| Crystal | Symmetry | Method | Result |
|---|---|---|---|
| HfZr4Ti2Pb5O19 | P-1 | ML-r2SCAN and PBEsol+U | clamped-ion dielectric permittivity ε(∞) 6.34 |
| ordered RbBr₂.₂₅Cl₀.₇₅ | Pmc2₁ | ML-HSE | clamped-ion dielectric permittivity ε(∞) 3.44 |
| Cu₂HgGeS₄ | Pmn2₁ | ML-r²SCAN | clamped-ion dielectric permittivity ε(∞) 9.7 |
| Li₂ReAgBr₇ | P3̄1m | ML-HSE | clamped-ion dielectric permittivity ε(∞) 4.19 |
| KAg3Te2 | R-3m | ML-r²SCAN | electronic contribution to the dielectric constant from r2SCAN 8.3 |
| HoOF | R3̄m | ML-r²SCAN | electronic contribution to the dielectric constant from r2SCAN 3.27 |
| Be3Cd2Si5Sb10 | I-42d | ML-HSEsol | clamped-ion dielectric permittivity ε(∞) 12.9 |
| KPb₃TaO₉ | P6̄c2 | ML-r²SCAN | clamped-ion dielectric permittivity ε(∞) 4.76 |